Task: estimate the ML-DFT-r2SCAN result for ScPtGaGe (P-3m1).
Answer: E_form -0.84 eV per atom